InRh<sub>3</sub>Sc<sub>2</sub> [R-3m] | ML-r²SCAN | plasmonic quality −ε1/ε2 at 633 nm 0.1
Sr2PdGa2 [C2/m] | ML-r²SCAN | plasmonic quality −ε1/ε2 at 633 nm 0.6
Pt<sub>2</sub>Pd<sub>2</sub>Co [R-3m] | ML-r²SCAN | plasmonic quality −ε1/ε2 at 633 nm 0.8
RhAg<sub>2</sub>Nb<sub>2</sub>Hf [P6<sub>3</sub>mc] | ML-r²SCAN | plasmonic quality −ε1/ε2 at 633 nm 0.2
GaIn<sub>5</sub>Y<sub>6</sub> [Cmmm] | ML-r²SCAN | plasmonic quality −ε1/ε2 at 633 nm 0.1
Zr5Zn [P-62m] | ML-r²SCAN | plasmonic quality −ε1/ε2 at 633 nm 0.2
Mg2Rh4GaSi [P4/mmm] | ML-r²SCAN | plasmonic quality −ε1/ε2 at 633 nm 0.0
Ba2SrAu [P4/mmm] | ML-r²SCAN | plasmonic quality −ε1/ε2 at 633 nm 1.0
ZnAuPd<sub>2</sub>Be [I4/mmm] | ML-r²SCAN | plasmonic quality −ε1/ε2 at 633 nm 0.6
Al<sub>2</sub>Rh<sub>3</sub>Ti [P-3m1] | ML-r²SCAN | plasmonic quality −ε1/ε2 at 633 nm 0.0
Zn<sub>13</sub>Pt<sub>2</sub> [C2/m] | ML-r²SCAN | plasmonic quality −ε1/ε2 at 633 nm 0.4
PdRhZn<sub>4</sub>Ge<sub>2</sub> [P-6m2] | ML-r²SCAN | plasmonic quality −ε1/ε2 at 633 nm 0.0